| Crystal | Symmetry | Case | Functional | Remark | Result |
|---|---|---|---|---|---|
| a-B77H16Si7 (mass density 2.146 g cm⁻³) | - | - | ML-r²SCAN+rVV10 | a learned potential made the glass | formation energy 0.2 eV/atom |
| a-BaO-La2O3-Y2O3 (molar ratio 62.1:25.5:12.4) | - | - | ML-r²SCAN+rVV10 | a learned potential made the glass | formation energy -3.3 eV/atom |
| PdSn3 on top of CdTe(110) | - | - | ML-r²SCAN with HSE06 band edges | this method failed a lab check | electron barrier 0.3 eV |
| W84Mo16 metallic glass | - | - | ML-r2SCAN meta-GGA | a learned potential made the glass; the modulus is about 15% above a fully relaxed glass's | Young's modulus 223 GPa |
| AlFr3O3(110) | P21/c, monoclinic | from the bulk band edges | ML-r2SCAN meta-GGA | - | ionization potential 2.6 eV |
| interface between Cu(001) and LaGaO3(120) (orthorhombic perovskite structure) | - | - | ML-r²SCAN+rVV10 with HSE06 band edges | - | electron barrier 2.3 eV |
| PtTe2 monolayer on a ZrTe2 electrode | - | - | ML-r²SCAN+rVV10 | - | unrelaxed work of separation 0.3 J/m² |
| KRbCaF6 | Pmmm | - | ML-r2SCAN meta-GGA | - | bulk modulus 36 GPa |
| interface between Fe(110) and Ga2O3(11−20) (corundum structure) | - | - | ML-r²SCAN+rVV10 with HSE06 band edges | - | electron barrier 0.7 eV |
| Cl5Cr2H3Ir2 | P-1, triclinic | - | ML-r²SCAN+rVV10 | - | hole mass 9 m_e |
| Cl5Cs2RuSe | Cmcm, orthorhombic | - | ML-r²SCAN+rVV10 and HSE06 | - | static permittivity 7 |
| Ag7F48GaGdV7 | Cm, monoclinic | - | ML-HSE06 hybrid DFT | - | estimated band gap 1.8 eV |
| bilayer MgAsSe3 | - | - | ML-r²SCAN+rVV10 | this method failed a lab check | work of separation 0.24 J/m² |
| InNbO4 | C2/m, monoclinic | Rh on the In site | ML-r²SCAN with HSE06 band edges | further charges may be stable | transition level above valence band (+1/0) 2.0 eV |
| La6O12Ta | R-3, rhombohedral | - | ML-r2SCAN meta-GGA | - | energy of formation -3.5 eV per atom |
| O12Sc6W(21-34) | R-3, rhombohedral | from the bulk band edges | ML-r2SCAN meta-GGA | - | ionization potential 6.6 eV |